- crystalline MoV on amorphous HfO2: ML-DFT (r2SCAN) (remark: a learned potential made the glass; this method failed a lab check) effective work function (EWF) 3.93 eV